Machine-learning estimates, not calculations

Within surrogate r2SCAN+rVV10, I4/mcm Mo2B(001) on Fm-3m LiCl(100) (remark: this method failed a lab check: work of separation) is found to have a work of separation of 0.55 J/m².
Im-3m Ta(100) on Pm-3n Mo3Si(100) was studied in surrogate r2SCAN+rVV10, where its work of separation equals 4.85 J/m².
P63/mmc TaS2(0001) on Pmc21 ScAlN2(100) [wurtzite (11-20)] was studied in surrogate r2SCAN+rVV10 (remark: this method failed a lab check: work of separation), where its work of separation equals 1.05 J/m².
Pmn21 Ag3PS4(010) on I-42d CuGaSe2(101) was studied in surrogate r2SCAN+rVV10, where its work of separation equals 0.36 J/m².
Pm-3m FeRh(110) on P63/mmc Ti3SiC2(0001) was studied in surrogate r2SCAN+rVV10, where its work of separation equals 4.3 J/m².
Within surrogate r2SCAN+rVV10, Rh(110) (Fm3̄m) with a Zr₅Si₃(0001) (P6₃/mcm) overlayer is found to have a work of separation of 5.77 J/m².
Within surrogate r2SCAN+rVV10, Sr₂NBr(0001) (R3̄m) with a Sc₂C(0001) (P3̄m1) overlayer (remark: this method failed a lab check: work of separation) is found to have a work of separation of 0.97 J/m².
KHoS₂(101̄4) (R3̄m) with an Ag(100) (Fm3̄m) overlayer was studied in surrogate r2SCAN+rVV10 (remark: this method failed a lab check: work of separation), where its work of separation equals 0.91 J/m².
Within surrogate r2SCAN+rVV10, YScO₃(110) (Pnma) with a Re(0001) (P6₃/mmc) overlayer (remark: this method failed a lab check: work of separation) is found to have a work of separation of 1.62 J/m².
Within surrogate r2SCAN+rVV10, Pm-3m FeRh(110) on Fm-3m TiN(100) is found to have a work of separation of 2.59 J/m².
KBiS₂(112̄0) (R3̄m) with a NbSe₂(0001) (P6₃/mmc) overlayer was studied in surrogate r2SCAN+rVV10 (remark: this method failed a lab check: work of separation), where its work of separation equals 0.41 J/m².
Within surrogate r2SCAN+rVV10, Ba₂ZnSb₂(010) (Ibam) with a ZrSiS(001) (P4/nmm) overlayer (remark: this method failed a lab check: work of separation) is found to have a work of separation of 0.63 J/m².